crystal; symmetry; functional; imaginary part of the interband dielectric function at 2 eV
Ca3ScCu4Ni4Pt4; Fmmm, orthorhombic; ML-r²SCAN; 19.8
magnesium platinum silicide MgPt2Si; P63/mmc, hexagonal; ML-r²SCAN; 13.3
GeTeSe3; P63mc, hexagonal; ML-r2SCAN+rVV10; 32.3
Ti-Cu-Zn compound TiCu2Zn; Fm-3m, cubic; ML-r²SCAN; 11.4
Zr2Ti2NiSbAu2; P1, triclinic; ML-r²SCAN; 18.3
lithium magnesium boride Li2Mg3B; P4332, cubic; ML-r²SCAN; 14.6
Pb2MgSnSe6; Fm-3m; ML-r²SCAN; 5.17
Sr3Pt3Cu2; Cmcm; ML-r²SCAN; 12.2
CaLu3NiSnPt10; P63mc, hexagonal; ML-r²SCAN; 22.7
palladium indium oxide Pd3InO6; Cmmm, orthorhombic; ML-r²SCAN; 10.7
Sc2BCu; Fm-3m, cubic; ML-r²SCAN; 12.5
Lu5Sc5Al3Cd3S2; P21/m; ML-r²SCAN; 17.3
Nd4As3Te; Cmmm, orthorhombic; ML-r2SCAN+rVV10; 6.8
magnesium palladium telluride Mg2Pd6Te; P-62m, hexagonal; ML-r²SCAN; 17.3
Sc-Mg-Ta-Pd compound ScMgTaPd; F-43m, cubic; ML-r²SCAN; 19.1
Ag-Pt compound Ag2Pt3; C2/m, monoclinic; ML-r²SCAN; 18.4
Bi-Pd-In compound BiPd2In2; P-3m1, trigonal; ML-r²SCAN; 21.3
Ba2RhAg; R3m; ML-r2SCAN+rVV10; 12.0
V3PtAlGe2; Pm; ML-r²SCAN; 22.3
MgPd3Sb8; R-3; ML-r2SCAN+rVV10; 31.6
ordered Mg0.5Zn1.5Sc; C2/c, monoclinic; ML-r²SCAN; 15.2
Mg-U compound MgU; Fmmm, orthorhombic; ML-r²SCAN; 28.3
Y6Al4VIn9WAu12; Cmm2, orthorhombic; ML-r²SCAN; 22.9
barium tin germanide BaSn3Ge; I4mm, tetragonal; ML-r²SCAN; 24.7
niobium iron cobalt silicide NbFeCoSi; F-43m, cubic; ML-r²SCAN; 22.0
CrGa6Co4W5; P4/mmm; ML-r²SCAN; 25.7
lanthanum magnesium palladium oxide La2Mg3Pd5O12; Pmmm, orthorhombic; ML-r2SCAN+U; 3.95
Sr-Ag-In compound SrAg2In; R-3m, rhombohedral; ML-r²SCAN; 5.45
YSiAuGe2; I-4m2; ML-r²SCAN; 24.9
yttrium hafnium silicide YHfSi; P4/nmm, tetragonal; ML-r²SCAN; 15.8
erbium gallium silicide Er2GaSi3; Imm2, orthorhombic; ML-r²SCAN; 20.7
Ba6GaP3Ir2Pd18; C2; ML-r²SCAN; 17.9